Neural-network predictions

K2Pb3F8 (space group C2/m)
functional: ML-r2SCAN
remark: without LO-TO splitting
highest Γ-point phonon frequency: 344 cm^-1

HfSnO4 (space group Cmmm)
functional: ML-HSE06
remark: without LO-TO splitting
highest Γ-point phonon frequency: 784 cm^-1

NdNi9Si2 (space group I41/amd)
functional: ML-r2SCAN
remark: without LO-TO splitting
highest Γ-point phonon frequency: 406 cm^-1

SnO(SeO4) (space group Pnma)
functional: ML-HSE06
remark: without LO-TO splitting
highest Γ-point phonon frequency: 1029 cm^-1